A fitted model's guesses for known or invented materials (not first-principles results):

Task: estimate the ML-r2SCAN result for Sc$_{19}$U$_3$Al$_3$GeC$_{15}$ (Pmm2).
Answer: elastic stiffness C44 69.2 GPa